Formula & Space group & System & Theory & Remark & E(0/+1) - E$_{VBM}$ [eV] \\
\hline
Li4WO5 & P-1 & interstitial H & ML-r²SCAN with HSE06 band edges & further charges may be stable & 4.0 \\
CuNb$_{3}$O$_{8}$ & P2$_{1}$/c & tantalum substitutional on niobium (TaNb) & ML-HSE06 & further charges may be stable & 0.3 \\
Ba$_{2}$GeAs$_{2}$ & P2$_{1}$/c & arsenic monovacancy (VAs) & ML-HSE06 & further charges may be stable & 0.6 \\
BaSr2F6 & I4/mmm & Tb on Sr's site & ML-r²SCAN with HSE06 band edges & further charges may be stable; 4f levels left out & 8.1 \\
zinc monosulfide (ZnS) & P6$_{3}$mc & cerium substitutional on zinc (CeZn) & ML-r²SCAN with HSE06 band edges & further charges may be stable & 3.2 \\
ordered InAs$_{0.5}$P$_{0.5}$ & R3m & selenium substitutional on arsenic (SeAs) & ML-r²SCAN+rVV10 with HSE06 band edges & further charges may be stable & 0.8 \\
Li$_{4}$Ca$_{4}$As$_{3}$P & R3m & germanium substitutional on phosphorus (GeP) & ML-HSE06 & further charges may be stable & 0.2 \\
AcCl3 & P63/m & Hf on Ac's site & ML-HSE06 & further charges may be stable & 3.9 \\
CaZn(AsO$_{4}$)F & C2/c & yttrium substitutional on zinc (YZn) & ML-DD-RSH-CAM & further charges may be stable & 6.9 \\
strontium carbonate (SrCO$_{3}$) & Pnma & sulfur substitutional on oxygen (SO) & ML-DD-RSH-CAM & further charges may be stable & 2.6 \\
ordered In$_{0.5}$Al$_{0.5}$N & Pmc2$_{1}$ & silicon substitutional on aluminum (SiAl) & ML-DD-RSH-CAM & further charges may be stable & 2.9 \\
Ca4TiAs4 & P-43n & interstitial Ti & ML-r²SCAN with HSE06 band edges & further charges may be stable & 1.5 \\
Cu$_{2}$Al$_{2}$SeS$_{3}$ & C2 & magnesium substitutional on copper (MgCu) & ML-r²SCAN with HSE06 band edges & further charges may be stable & 2.7 \\
Ba$_{3}$La$_{2}$O$_{6}$ & I4/mmm & lanthanum-on-barium antisite (LaBa) & ML-DD-RSH-CAM & further charges may be stable & 4.8 \\
SrZrSiO$_{5}$ & C2/c & silicon-on-zirconium antisite (SiZr) & ML-r²SCAN with HSE06 band edges & further charges may be stable & 1.4 \\
AgIn$_{3}$P$_{2}$Se$_{2}$ & P$\bar{4}$m2 & gadolinium substitutional on silver (GdAg) & ML-HSE06 & further charges may be stable; 4f levels left out & 0.9 \\
Ba$_{4}$MgSi$_{2}$N$_{6}$ & Fddd & gallium substitutional on silicon (GaSi) & ML-HSE06 & further charges may be stable & 0.2 \\
GaAsO4 & P3121 & interstitial H & ML-r²SCAN with HSE06 band edges & further charges may be stable & 4.4 \\
Sr7Y2Sn2BN9 & Pmm2 & O on N's site & ML-r²SCAN with HSE06 band edges & further charges may be stable & 1.1 \\
Ag$_{2}$CuAsS$_{4}$ & Pmn2$_{1}$ & copper-on-sulfur antisite (CuS) & ML-r²SCAN+rVV10 with HSE06 band edges & further charges may be stable & 0.6 \\
In$_{28}$Ga$_{3}$AsO$_{48}$ & P$\bar{1}$ & arsenic monovacancy (VAs) & ML-r²SCAN with HSE06 band edges & further charges may be stable & 0.8 \\
elemental silicon (Si) & Fd$\bar{3}$m & native silicon interstitial (Si$_\text{i}$) & ML-r²SCAN with HSE06 band edges & further charges may be stable & 0.6 \\
CdIn$_{2}$GeAs$_{4}$ & I$\bar{4}$2m & palladium substitutional on indium (PdIn) & ML-HSE06 & further charges may be stable & 0.1 \\
Ho(IO3)3 & P21/c & O vacancy & ML-DD-RSH-CAM & further charges may be stable; 4f levels left out & 3.0 \\